Wherever a method is named below, the value is a machine-learned estimate of what it would give, not a calculation or measurement. Some random noise has been added.

The bulk-to-interface segregation energy obtained with ML-r2SCAN for the Se_Si substitutional defect in the interfacial region of NbGe2/Si(001) (remark: an idealized interface) is -2.10 eV.
At the ML-r2SCAN level, the interfacial dopant segregation energy for an extra Al atom between lattice sites at the buried interface of Er (hcp)-covered Si(110) (remark: an idealized interface) is -3.2 eV.
In this work, the dopant segregation energy for one H atom in an interstitial position sitting between the Ru film and the Si(110) surface (remark: an idealized interface) at the ML-r2SCAN level is -1.1 eV.
The predicted best-site segregation energy for S on a host lattice site at the junction of CuTe (relaxed from COD 1526237) and Si(001) (remark: an idealized interface), using ML-r2SCAN, is -1.20 eV.
The ML-r2SCAN prediction for the best-site segregation energy (interface minus semiconductor interior) of substitutional Bi on the Ge site located at the Ge(001)/NbPtSi boundary (remark: an idealized interface) is about -1.8 eV.
Checked the ML-r2SCAN interface segregation energy (lowest-energy interface site minus semiconductor bulk site) for an extra Mn atom between lattice sites at the junction of GdSi and Si(110) (remark: an idealized interface) and got -1.60 eV.
Next is a single Nb interstitial sitting between the Sb film and the Si(110) surface (remark: an idealized interface), where ML-r2SCAN puts the interface segregation energy (referenced to the dopant inside the semiconductor, negative if the best interface site attracts it) at -0.7 eV.
For an interface between YGa6 and Si(001) containing Al at a site normally held by Si (remark: an idealized interface), the ML-r2SCAN segregation energy (negative when the best interface site is more stable than a site inside the semiconductor) is -1.09 eV.
Note that the ML-r2SCAN segregation energy (minimum dopant energy over interface sites minus its energy within the semiconductor) for an interstitial Mo atom at the TaNi2 (relaxed from COD 1522278)/Si(111) interface (remark: an idealized interface) is -2.5 eV.
The value we adopt for the ML-r2SCAN segregation energy per atom (most stable interface position minus a position inside the semiconductor) of substitutional Be placed at the V3Ge-on-Si(110) interface (remark: an idealized interface) is about -1.8 eV.
As for interstitial S in the interfacial region of Zr2Cu/Si(111) (remark: an idealized interface), the bulk-to-interface segregation energy with ML-r2SCAN comes out at -2.9 eV.
For the amorphous HfO1.22N0.52/SiGe(001) interface with an extra B atom between lattice sites (remark: an idealized interface; a learned potential made the glass), we find the ML-r2SCAN interfacial segregation energy (energy at the preferred interface site, taking the semiconductor interior as zero) to be about -3.90 eV.
The predicted dopant segregation energy (positive if the dopant prefers the semiconductor interior to every interface site) for ZrMo2 on Si(111) with the Hf_i defect at the interface (remark: an idealized interface), using ML-r2SCAN, is about -2.28 eV.
At the ML-r2SCAN level, the dopant segregation energy (best interface site relative to the semiconductor interior, negative if the interface is preferred) for substitutional Al on the Si site at the interface of SiGe(001) with an overlayer of amorphous La0.9Ga0.1O1.5 (remark: an idealized interface; a learned potential made the glass) is about -0.5 eV.
Evaluating the interface segregation energy (referenced to the dopant inside the semiconductor, negative if the best interface site attracts it) for a substitutional Ga atom at the buried interface of Zr5Ge3-covered Si(001) (remark: an idealized interface) with ML-r2SCAN gives -1.1 eV.
If ML-r2SCAN is used for B substituting for Ge at the interface of Ge(001) with an overlayer of Ti5Si3 (Mn5Si3 type) (remark: an idealized interface), the resulting bulk-to-interface segregation energy is -1.0 eV.
The interfacial segregation energy (energy at the preferred interface site, taking the semiconductor interior as zero) that ML-r2SCAN assigns to P at a site normally held by Si at the interface of YIn3 on Si(110) (remark: an idealized interface) is -0.97 eV.
